Estimates for ideal, clean interfaces

Formula & Theory & Remark & W_sep [J/m²] \\
\hline
Co2MnGe(100) on Zr3O(10-11) & ML-r²SCAN+rVV10 & - & 4.39 \\
Pm-3m PdCu3(100) on Pnma SrSnO3(010) & ML-r²SCAN+rVV10 & this method failed a lab check: work of separation & 1.86 \\
TbZn(110) on CuInSe2(110) & ML-r²SCAN+rVV10 & this method failed a lab check: work of separation & 1.74 \\
I4/mcm CuAl2(110) on I4/mcm Ta2B(001) & ML-r²SCAN+rVV10 & - & 3.53 \\
P4/mmm MnGa(001) on R-3m RbLuSe2(0001) & ML-r²SCAN+rVV10 & this method failed a lab check: work of separation & 0.32 \\
Ti3AlC(100) on YSe(100) & ML-r²SCAN+rVV10 & - & 2.26 \\
Ni3Si(110) on GaF3(01-12) & ML-r²SCAN+rVV10 & this method failed a lab check: work of separation & 1.01 \\
MoC(10−11)/Cu3Au(111) interface & ML-r²SCAN+rVV10 & this method has passed no lab check, and failed one on pairs that react & 3 \\